## Sc₃Ag₃PdO₇ (P4₃2₁2, no. 96)
ML-r²SCAN results
crystal binding energy relative to isolated atoms: 5.33 eV atom⁻¹

## LiFe₆P₄ (P-6m2, no. 187)
ML-r²SCAN results
imaginary part of the interband dielectric function at 1.5 eV: 25.0

## ScTiRuO6 (P-31c)
ML-r²SCAN+U results
energy gain of the FM state over the most stable alternative spin configuration: -22 meV per magnetic atom

## Tb₆SrBr₁₀ (P-1, no. 2)
ML-r²SCAN+rVV10 results
valence-band separation Ev1 − Ev2: 0.086 eV

## CsAgPb₂Cl₆ (P1, no. 1)
ML-r²SCAN+rVV10 shifted to the HSE06 gap results
direct absorption edge (α = 1 μm⁻¹): 3.80 eV

## Ga2TeSe2 (Cc), Se vacancy, in the growth that favours it most
ML-r²SCAN+rVV10 with HSE06 band edges results
remark: further charges may be stable
E_f(q = +2, EF = E_VBM): 1.03 eV

## AgMg2GaTe4 (Pmn21)
ML-r²SCAN results
crystal density: 4.72 g/cm³

## BiScF₆ (R-3, no. 148)
ML-r²SCAN+U results
crystal density: 4.35 g/cm³